rhombohedral HfSnS2 [R-3m, no. 166], (S_Hf + Hf_S) defect complex, charge: 0
functional: ML-r²SCAN+rVV10
formation energy of a pair of neighbouring anti-site defects: 6.0 eV